# ML estimates for materials that may not exist (not simulated directly)

| Formula | Symmetry | Functional | Electrical resistivity at 300 K [μΩ cm] |
|---|---|---|---|
| La27Sc9Ni12Ge4 | I4/m, #87 | ML-r2SCAN meta-GGA | 313 |
| ZrNiGe2 | Cmcm | ML-r2SCAN meta-GGA | 36.3 |
| La7Ga8Fe31Ir7 | P-62m, #189 | ML-r2SCAN meta-GGA | 98 |
| TiFeSb | F-43m, #216 | ML-PBEsol with spin–orbit coupling | 43.3 |
| Ca6PdPt2 | Immm, #71 | ML-r2SCAN meta-GGA | 31.1 |
| Np4Ta6Ga5N5 | R3m, #160 | ML-r2SCAN meta-GGA | 111 |
| Nb2Ag10Ge2TeBr4 | Pmc21 | ML-r2SCAN meta-GGA | 77 |
| GaIrPt3Rh6 | Fmm2, #42 | ML-r2SCAN meta-GGA | 32.1 |
| FeS4Pd | F-43m, #216 | ML-r2SCAN meta-GGA | 83 |
| SrRh6GeSb3 | P-6m2, #187 | ML-r2SCAN meta-GGA | 34.3 |
| ErCeIn2 | Fm-3m, #225 | ML-r2SCAN meta-GGA | 39.9 |
| Pd2Cu | P63/mmc | ML-r2SCAN meta-GGA | 8.5 |
| TiV2B3 | C2/m, #12 | ML-r2SCAN meta-GGA | 16.3 |
| Mo4Be3 | I4/mmm, #139 | ML-r2SCAN meta-GGA | 21.3 |
| Sc2SiTe | R-3m, #166 | ML-PBEsol with spin–orbit coupling | 22.9 |
| Ba6Cu2Ag3Bi3Se3 | P4mm | ML-r2SCAN meta-GGA | 45.7 |